Estimates, from a fitted model

For each compound: ML-estimated Poisson's ratio; ML-estimated Debye temperature θ_D [K]
Ge₂Mg₂Sn 0.34 235
Au₂Zr 0.37 223
TaVNb 0.37 274
Nb4MoC4 0.24 618
Nb₅Sn₄ 0.28 327
GaPdSe2 0.31 213
B₂Mo₅Sn 0.28 431
WO₀.₁₄₁N₀.₇₉₉ 0.32 414
Fe₀.₈₄Cr₀.₁₆As₂ 0.20 450
Ta2GeC 0.29 351